Surrogate-model predictions

crystal, symmetry, case, method, association energy (energy released on pairing) for neutral pair from neutral constituents [eV]
monoclinic hafnia, P2_1/c, Ta_Hf–W_Hf, estimated HSE06, 0.11